Estimates for ideal, clean interfaces

[ML-predicted r2SCAN+rVV10] bct In (101) on top of orthorhombic YGe (111): work of separation (WoS) = 1.3 J m⁻²
[ML-predicted r2SCAN+rVV10] CaF2-type NiSi₂ (110) on top of face-centered cubic Au (110): work of separation (WoS) = 2.46 J m⁻²
[ML-predicted r2SCAN+rVV10] face-centered cubic Pd (111) on top of monoclinic TaTe₂ (201̄): work of separation (WoS) = 1.75 J m⁻²
[ML-predicted r2SCAN+rVV10] cubic BaMoO₃ (100) on top of orthorhombic Nb₂B₃ (010): work of separation (WoS) = 3.26 J m⁻²
[ML-predicted r2SCAN+rVV10] tetragonal CoPt (100) on top of cubic perovskite RbCaF₃ (110) (remark: this method failed a lab check: work of separation): work of separation (WoS) = 0.88 J m⁻²
[ML-predicted r2SCAN+rVV10] hexagonal TaSi₂ (0001) on top of rhombohedral Y₆WO₁₂ (101̄1) (remark: this method failed a lab check: work of separation): work of separation (WoS) = 1.89 J m⁻²
[ML-predicted r2SCAN+rVV10] full-Heusler Co₂FeAl (110) on top of monoclinic Pt₃Si (111̄): work of separation (WoS) = 4 J m⁻²
[ML-predicted r2SCAN+rVV10] tetragonal MnPd (001) on top of L12 VRh₃ (110): work of separation (WoS) = 4.28 J m⁻²
[ML-predicted r2SCAN+rVV10] delafossite PtCoO₂ (0001) on top of cubic LuPd (110): work of separation (WoS) = 5.28 J m⁻²
[ML-predicted r2SCAN+rVV10] Pt (001)/SrF₂ (110) stack (remark: this method failed a lab check: a work of adhesion's change between two substrates): interfacial cleavage energy = 0.61 J m⁻²
[ML-predicted r2SCAN+rVV10] Fd-3m Ge(110) on I-4 ZnIn2Se4(100): work of separation (WoS) = 1.02 J m⁻²
[ML-predicted r2SCAN+rVV10] Fm-3m Au(110) on C2/m NbSb2(20-1): work of separation (WoS) = 1.78 J m⁻²
[ML-predicted r2SCAN+rVV10] β-Co (100) on top of body-centered cubic W (100): work of separation (WoS) = 4.88 J m⁻²
[ML-predicted r2SCAN+rVV10] cubic TmAu (110) on top of rhombohedral CdCl₂ (0001) (remark: this method failed a lab check: work of separation): work of separation (WoS) = 0.82 J m⁻²
[ML-predicted r2SCAN+rVV10] cubic ScAl₃ (111) on top of trigonal HfSe₂ (0001) (remark: this method failed a lab check: work of separation): work of separation (WoS) = 0.6 J m⁻²
[ML-predicted r2SCAN+rVV10] Imma Zn2SnO4(001) [spinel (100)] on Fm-3m YN(100): work of separation (WoS) = 1.57 J m⁻²
[ML-predicted r2SCAN+rVV10] P42/mnm Ti2N(110) on I41/amd ScVO4(100) (remark: this method failed a lab check: work of separation): work of separation (WoS) = 3.2 J m⁻²
[ML-predicted r2SCAN+rVV10] cubic TmAu (110) on top of orthorhombic TlAgTe (001) (remark: this method failed a lab check: work of separation): work of separation (WoS) = 1.56 J m⁻²
[ML-predicted r2SCAN+rVV10] P63/mmc Ru2B3(10-11) on P4/mmm TaRu(110): work of separation (WoS) = 5.3 J m⁻²
[ML-predicted r2SCAN+rVV10] hexagonal Cr₂AlC (0001) on top of tetragonal Mo₅Si₃ (101): work of separation (WoS) = 5.35 J m⁻²
[ML-predicted r2SCAN+rVV10] orthorhombic Ta₅B₆ (111) on top of α-Ga (111): work of separation (WoS) = 2.93 J m⁻²
[ML-predicted r2SCAN+rVV10] tetragonal CoSn₂ (101) on top of cubic GaSb (110) (remark: this method failed a lab check: work of separation): work of separation (WoS) = 0.88 J m⁻²
[ML-predicted r2SCAN+rVV10] hexagonal Ti₃Se₄ (112̄0) on top of hexagonal InN (101̄0) (remark: this method failed a lab check: work of separation): work of separation (WoS) = 0.95 J m⁻²
[ML-predicted r2SCAN+rVV10] rhombohedral SrCN₂ (011̄2) on top of orthorhombic Bi₂S₃ (100): work of separation (WoS) = 0.46 J m⁻²